Task: estimate the ML-r²SCAN result for a-HfO2 with an AlV metal gate (remark: a learned potential made the glass).
Answer: unrelaxed W_sep 2.05 J/m^2

Task: estimate the ML-r²SCAN result for a-SiO2 with a Ga3Au metal gate (remark: a learned potential made the glass).
Answer: unrelaxed W_sep 0.16 J/m^2

Q: What does ML-r²SCAN give for WRu on amorphous SiO2 (remark: a learned potential made the glass)?
A: The unrelaxed W_sep is 1.18 J/m^2.

Q: What does ML-r²SCAN give for a-Al2O3 with a crystalline Ti3HfC4 metal gate (remark: a learned potential made the glass)?
A: The unrelaxed W_sep is 1.43 J/m^2.

Task: estimate the ML-r²SCAN result for a-Al2O3 with a Ni3In metal gate (remark: a learned potential made the glass).
Answer: unrelaxed W_sep 0.76 J/m^2

Task: estimate the ML-r²SCAN result for a-ZrO2 with a Hf3Rh metal gate (remark: a learned potential made the glass).
Answer: unrelaxed W_sep 4.22 J/m^2

Task: estimate the ML-r²SCAN result for TiY on amorphous HfO2 (remark: a learned potential made the glass).
Answer: unrelaxed W_sep 3.89 J/m^2

Q: What does ML-r²SCAN give for Zr3Sr on amorphous ZrO2 (remark: a learned potential made the glass)?
A: The unrelaxed W_sep is 3.17 J/m^2.

Task: estimate the ML-r²SCAN result for a-HfO2 with a Ca3Sn metal gate (remark: a learned potential made the glass).
Answer: unrelaxed W_sep 2.80 J/m^2

Task: estimate the ML-r²SCAN result for BaSi on amorphous SiO2 (remark: a learned potential made the glass).
Answer: unrelaxed W_sep 1.96 J/m^2

Q: What does ML-r²SCAN give for La3Si on amorphous Al2O3 (remark: a learned potential made the glass)?
A: The unrelaxed W_sep is 3.04 J/m^2.

Q: What does ML-r²SCAN give for a-Al2O3 with a largely disordered IrPb metal gate (remark: a learned potential made the glass)?
A: The unrelaxed W_sep is 0.49 J/m^2.

Q: What does ML-r²SCAN give for a-HfO2 with a TiSr metal gate (remark: a learned potential made the glass)?
A: The unrelaxed W_sep is 2.84 J/m^2.

Task: estimate the ML-r²SCAN result for a-Al2O3 with a SbTa metal gate, with 7 interfacial O atoms per nm² (remark: a learned potential made the glass).
Answer: unrelaxed W_sep 1.67 J/m^2

Q: What does ML-r²SCAN give for a-HfSiO4 with a RuW metal gate (remark: a learned potential made the glass)?
A: The unrelaxed W_sep is 1.39 J/m^2.

Q: What does ML-r²SCAN give for a-HfO2 with a largely disordered AlY metal gate, with 7 interfacial O atoms per nm² (remark: a learned potential made the glass)?
A: The unrelaxed W_sep is 3.36 J/m^2.